Output of a DFT surrogate for materials that may not exist (not simulated directly).

When CsLiPS3 (space group C2/m, no. 12) is calculated with ML-r²SCAN+rVV10, the hole mass is 1.9 m_e.
When Mg(HF2)2 (space group Fddd, no. 70) is calculated with ML-DFT-r2SCAN, the hole mass is 7 m_e.
When Mg2CuP2S4O4 (space group P-1, no. 2) is calculated with ML-DFT-r2SCAN, the hole mass is 5 m_e.
When ordered CsNa3Zr0.25Ti0.75O4 (space group P-1, no. 2) is calculated with ML-DFT-r2SCAN, the hole mass is 16 m_e.
We ran ML-HSE06 with spin-orbit coupling where it matters, averaged at 300 K, over all directions on ordered Ba1.8Ca1.2Ta2S8 (space group P4_122, no. 91) (carriers: holes) and found that its mean hole mass in HSE06 is 1.9 mₑ.
We ran ML-r²SCAN+rVV10 on Mg2PbSiAs4 (space group I-4, no. 82) and found that its hole mass is 0.6 m_e.
We ran ML-r²SCAN+rVV10 on Sb3As5P2Se9S6 (space group C2) and found that its hole mass is 1.5 m_e.
When zinc metasilicate (space group R-3, no. 148) is calculated with ML-r²SCAN+rVV10, averaged at 300 K, the mean hole mass is 2.4 mₑ.
When K2HgRuF6 (space group C2/m, no. 12) is calculated with ML-r²SCAN+rVV10, the hole mass is 12 m_e.
When Po4Te8H15S3N3O12 (space group P2_1/c, no. 14) is calculated with ML-r²SCAN+rVV10, the hole mass is 1.6 m_e.
When K2Ag2SnF8 (space group R-3m, no. 166) is calculated with ML-DFT-r2SCAN, the hole mass is 18 m_e.
We ran ML-DFT-r2SCAN on Cs3TlMo3O12 (space group Pnma, no. 62) and found that its hole mass is 19 m_e.
We ran ML-r²SCAN+rVV10 on Si2TeS3 (space group P2221) and found that its hole mass is 1.2 m_e.
When Ag2MgSiTe4 (space group C2/m, no. 12) is calculated with ML-r²SCAN+rVV10, the hole mass is 0.5 m_e.
When In2WO6 (space group P42/mnm) is calculated with ML-DFT-r2SCAN, the hole mass is 2.1 m_e.
When Fe5RhB2O12 (space group P21/m) is calculated with ML-r²SCAN+U, the hole mass is 5 m_e.